Within ML-DFT (r2SCAN), the dilute limit of Y doping in tin (Sn) in Pm-3n is found to have a ΔH_sol (elemental solute reference) of -0.5 eV.

Within ML-PBEsol with spin–orbit coupling, ReB2-type osmium diboride is found to have a resistivity ρ at 300 K of 50 μΩ·cm.

Within ML-r2SCAN+rVV10 with HSE06 band edges, the Rh(100)/single-layer InSe junction (remark: this method failed a lab check) is found to have an n-type barrier height of 0.7 eV.

Within ML-r2SCAN+rVV10 with HSE06 band edges, the In(101)/single-layer InSe junction (remark: this method failed a lab check) is found to have an n-type barrier height of 0.1 eV.

Within ML-r2SCAN+rVV10, the cubic PbS(100)/marcasite-type CuSe₂(010) interface (remark: this method failed a lab check) is found to have a work per unit area to separate the interface into two free surfaces of 0.4 J/m2.

Within ML-r2SCAN+U, Mg₃Cd₂Si₄Ni₅Ge₆O₃₀ in Cmmm is found to have a static dielectric constant ε_0 of 10.

Al₃ZnZr₂ in Cmmm was studied in ML-r2SCAN+rVV10, where its elastic shear modulus equals 78 GPa.

a Cr₂ZrMg₃Sr₃F₂₂(1 0 1) slab in P1 (from the bulk band edges) was studied in ML-DFT (r2SCAN), where its VBM depth below vacuum equals 7.4 eV.

Within ML-hybrid DFT (HSE06), AgScSeS in P63mc is found to have an ion-clamped dielectric constant of 7.4.

Within ML-r2SCANh, NiBaLi₂Rb₂As₂S₂ in Pmma (remark: without LO-TO splitting) is found to have a top zone-centre optical mode of 431 cm^-1.

Within ML-hybrid DFT (HSE06), substitutional carbon on the phosphorus site in GaAl₁₂Li₃As₃P₁₁ in P-43m (remark: further charges may be stable) is found to have a trap level E_t − E_v (0/-1) of 0.1 eV.

Within an ML model of a learned potential, Se₅₃Ge₃₁Sb₁₆ glass is found to have a dens. of 4.8 g/cm^3.

Within ML-HSE06 with spin–orbit coupling, In0.125Al0.875N/In0.1875Ga0.8125N on GaN(0001) (remark: this method failed a lab check) is found to have a barrier height for holes going from the first layer to the second layer of -0.7 eV.

Within ML-DFT (r2SCAN), TiVRuSn in F-43m is found to have an estimated band gap E_g of 0.1 eV.

Within an ML model of the study of a defect (r2SCAN, against HSE06's band edges), substitutional hafnium on the gallium site in Ga₂YLaCa₂O₈ in Pmc2₁ (remark: further charges may be stable) is found to have an energy of formation of the defect with the Fermi energy at the gap centre, in the growth limit that favours it of -0.1 eV.

Within ML-r2SCAN+rVV10, Mn₄CaSrBa₄Te₁₀ in I4₁/amd is found to have a hole effective mass of 1.6 mₑ.